ML-r2SCAN+rVV10 gives Se0.46Ge0.33S0.21 glass (remark: a learned potential made the glass) a formation energy per atom of -0.21 eV per atom.

ML-DFT (r2SCAN) gives amorphous Co56Y21B23 (remark: a learned potential made the glass) a formation energy per atom of -0.09 eV per atom.

ML-r2SCAN+rVV10 predicts that Ge0.47Te0.42Sb0.11 glass (remark: a learned potential made the glass) has a formation energy per atom of 0.09 eV per atom.

ML-r2SCAN+rVV10 predicts that B0.67N0.14H0.13O0.06 glass (mass density 2.452 g cm⁻³) (remark: a learned potential made the glass) has a formation energy per atom of -0.32 eV per atom.

ML-r2SCAN+rVV10 predicts that zirconium aluminum yttrium oxynitride glass (Zr0.69Al0.18Y0.13O1.319N0.351) (remark: a learned potential made the glass) has a formation energy per atom of -3.17 eV per atom.

ML-DFT (r2SCAN) predicts that P0.32Ni0.28W0.24B0.16 glass (remark: a learned potential made the glass) has a formation energy per atom of -0.12 eV per atom.

ML-r2SCAN+rVV10 predicts that Se0.49Ti0.38Ge0.13 glass (remark: a learned potential made the glass) has a formation energy per atom of -0.86 eV per atom.

ML-r2SCAN+rVV10 gives amorphous Hf35In34Zr24Sr7 oxide (remark: a learned potential made the glass) a formation energy per atom of -3.08 eV per atom.

ML-r2SCAN+rVV10 gives amorphous Al46Si29Sr22La3 oxynitride with 18% N (remark: a learned potential made the glass) a formation energy per atom of -2.85 eV per atom.

ML-r2SCAN+rVV10 gives C0.56B0.44 glass (mass density 1.971 g cm⁻³) (remark: a learned potential made the glass) a formation energy per atom of 0.44 eV per atom.

ML-r2SCAN+rVV10 predicts that amorphous As14Zn23Se63 (remark: a learned potential made the glass) has a formation energy per atom of -0.28 eV per atom.

ML-r2SCAN+rVV10 predicts that Si0.4Sr0.35Na0.25O1.28 glass (remark: a learned potential made the glass) has a formation energy per atom of -3.00 eV per atom.

ML-r2SCAN+rVV10 gives B0.43Si0.36P0.21O1.89 glass (remark: a learned potential made the glass) a formation energy per atom of -2.61 eV per atom.

ML-DFT (r2SCAN) gives glassy Co0.72B0.22Hf0.06 (remark: a learned potential made the glass) a formation energy per atom of -0.04 eV per atom.

ML-r2SCAN+rVV10 gives amorphous Zn81Sb19 oxide (remark: a learned potential made the glass) a formation energy per atom of -1.59 eV per atom.

ML-r2SCAN+rVV10 predicts that Ga0.44Zn0.22In0.18Sn0.16O1.47 glass (remark: a learned potential made the glass) has a formation energy per atom of -1.84 eV per atom.

ML-r2SCAN+rVV10 gives amorphous Ge66Pb17Ti11La6 oxide (remark: a learned potential made the glass) a formation energy per atom of -1.99 eV per atom.

ML-r2SCAN+rVV10 predicts that Te0.43Ge0.34Se0.23 glass (remark: a learned potential made the glass) has a formation energy per atom of -0.03 eV per atom.

ML-DFT (r2SCAN) predicts that glassy Ni0.37Ti0.31Zr0.18Fe0.14 (remark: a learned potential made the glass) has a formation energy per atom of -0.18 eV per atom.

ML-r2SCAN+rVV10 gives amorphous Ge20Se51S29 (remark: a learned potential made the glass) a formation energy per atom of -0.11 eV per atom.

ML-r2SCAN+rVV10 predicts that W0.73Ti0.27O2.73 glass (remark: a learned potential made the glass) has a formation energy per atom of -2.46 eV per atom.

ML-DFT (r2SCAN) predicts that glassy Co0.73Mo0.14B0.13 (remark: a learned potential made the glass) has a formation energy per atom of 0.12 eV per atom.

ML-r2SCAN+rVV10 gives Y0.65La0.35Ox glass (remark: a learned potential made the glass) a formation energy per atom of -3.74 eV per atom.

ML-r2SCAN+rVV10 predicts that In0.35Sn0.28Ga0.2Zn0.17O1.55 glass (remark: a learned potential made the glass) has a formation energy per atom of -1.79 eV per atom.

ML-r2SCAN+rVV10 gives Se0.41Sn0.24Te0.2As0.15 glass (remark: a learned potential made the glass) a formation energy per atom of -0.12 eV per atom.

ML-r2SCAN+rVV10 predicts that In0.74Hf0.21B0.05O1.6 glass (remark: a learned potential made the glass) has a formation energy per atom of -2.27 eV per atom.

ML-r2SCAN+rVV10 gives glassy Ba0.47La0.28Ge0.25 (remark: a learned potential made the glass) a formation energy per atom of -0.38 eV per atom.

ML-r2SCAN+rVV10 predicts that Lu0.69La0.24Ge0.07O1.54 glass (remark: a learned potential made the glass) has a formation energy per atom of -3.58 eV per atom.

ML-r2SCAN+rVV10 predicts that Si0.53Sr0.38Al0.09O1.58 glass (remark: a learned potential made the glass) has a formation energy per atom of -3.19 eV per atom.

ML-r2SCAN+rVV10 predicts that amorphous Si68P17B15 oxide (remark: a learned potential made the glass) has a formation energy per atom of -2.78 eV per atom.

ML-DFT (r2SCAN) predicts that glassy Ta0.76W0.24 (remark: a learned potential made the glass) has a formation energy per atom of 0.22 eV per atom.

ML-r2SCAN+rVV10 gives C0.31H0.29Ti0.2N0.2 glass (mass density 2.380 g cm⁻³) (remark: a learned potential made the glass) a formation energy per atom of -0.45 eV per atom.